Surrogate-model predictions for real and hypothetical materials:

[ML-r²SCAN] CaO8PbV2(11-1) slab [C2/m, monoclinic], from the bulk band edges: valence band maximum below the vacuum level = 8.07 eV
[ML-r²SCAN] LaAg(SO4)2 [P-1], (010) surface, from the bulk band edges: valence band maximum below the vacuum level = 7.04 eV
[ML-r²SCAN] AlF25Fr6Pa3(10-1) slab [P-1, triclinic], from the bulk band edges: valence band maximum below the vacuum level = 7.25 eV
[ML-r²SCAN] As2LaO8Sc(01-13) slab [P-3m1, trigonal], from the bulk band edges: valence band maximum below the vacuum level = 7.65 eV
[ML-r²SCAN] Au2CaClF13(100) slab [P4/mcc, tetragonal], from the bulk band edges: valence band maximum below the vacuum level = 9.56 eV
[ML-HSE] S2TlTm(111) slab [P2/m, monoclinic], from the bulk band edges (remark: 4f levels left out): valence band maximum below the vacuum level = 4.90 eV
[ML-HSE] Zn2Ti3O8 [C2/m], (001) surface, from the bulk band edges: valence band maximum below the vacuum level = 7.88 eV
[ML-r²SCAN] BaAl2Y2O7 [R32], (0001) surface, from the bulk band edges: valence band maximum below the vacuum level = 3.91 eV
[ML-HSE] Br2Li5Sb(011) slab [Immm, orthorhombic], from the bulk band edges: valence band maximum below the vacuum level = 3.99 eV
[ML-HSE] MgSiSr(111) slab [Pnma, orthorhombic], from the bulk band edges: valence band maximum below the vacuum level = 2.55 eV
[ML-r²SCAN] RuSiTe(21-1) slab [P21/c, monoclinic], from the bulk band edges: valence band maximum below the vacuum level = 4.99 eV
[ML-r²SCAN] C19H15BrN2O [P-1], (001) surface, from the bulk band edges: valence band maximum below the vacuum level = 5.33 eV
[ML-r2SCAN+rVV10] HgCdTeS [R3m], (11-20) surface, from the bulk band edges: valence band maximum below the vacuum level = 5.14 eV
[ML-r²SCAN] ordered Zr0.5Ti0.5O2(100) slab [C2/m, monoclinic], from the bulk band edges: valence band maximum below the vacuum level = 8.28 eV
[ML-r2SCAN+rVV10] Ag2S2SeTe(11-1) slab [Cc, monoclinic], from the bulk band edges: valence band maximum below the vacuum level = 5.43 eV
[ML-HSE] Zn3HgTe4 [P-1], (111) surface, from the bulk band edges: valence band maximum below the vacuum level = 5.47 eV
[ML-HSE] Mg2SCl4F6 [P2/c], (010) surface, from the bulk band edges: valence band maximum below the vacuum level = 8.53 eV
[ML-HSE] NaP2Pa(10-11) slab [R-3m, rhombohedral], from the bulk band edges: valence band maximum below the vacuum level = 4.64 eV
[ML-HSE] DyOF [R-3m], (10-11) surface, from the bulk band edges (remark: 4f levels left out): valence band maximum below the vacuum level = 8.14 eV
[ML-r²SCAN] AgH6InRb2(01-12) slab [R-3m, rhombohedral], from the bulk band edges: valence band maximum below the vacuum level = 4.02 eV
[ML-r²SCAN] scandium orthotantalate(105) slab [I41/a, tetragonal], from the bulk band edges: valence band maximum below the vacuum level = 7.96 eV
[ML-r²SCAN] K2MgO6Pt2(131) slab [C2/m, monoclinic], from the bulk band edges: valence band maximum below the vacuum level = 4.60 eV
[ML-HSE] CoLaO6SrTa(010) slab [Pc, monoclinic], from the bulk band edges: valence band maximum below the vacuum level = 6.29 eV
[ML-r2SCAN+rVV10] Hf3K3Na2RbTe9(011) slab [P1, triclinic], from the bulk band edges: valence band maximum below the vacuum level = 4.30 eV